Surrogate-model predictions

ML-estimated HSE06 gives Sb on Ga's site next to interstitial Li in zinc-blende GaAs a binding energy (attraction positive) for Sb_Ga(+2) + Li_i(+1) + 2 e⁻ → Sb_Ga–Li_i(+1) of -0.05 eV.

ML-estimated HSE06 gives C at a site normally held by Ge and the N interstitial side by side in diamond-cubic Ge a binding energy for C_Ge(0) + N_i(-1) → C_Ge–N_i(-1) of 0.96 eV.

ML-predicted HSE06 predicts that a single S atom replacing O and a single K interstitial on neighbouring sites in HfO2 [Pca21] has an energy released by the reaction S_O(-2) + K_i(-1) → S_O–K_i(-3) of 0.6 eV.

ML-HSE06 gives N at a site normally held by O and B occupying one Al site on neighbouring sites in θ-Al2O3 a binding energy (attraction positive) for B_Al(0) + N_O(-1) → B_Al–N_O(-1) of 0.27 eV.